Estimated by a model fitted to DFT

With estimated HSE06 hybrid DFT, we obtain for a magnesium-for-hafnium substitution adjacent to interstitial oxygen in baddeleyite-type HfO2 a binding energy of the complex (positive if bound) for neutral defects of 1.41 eV.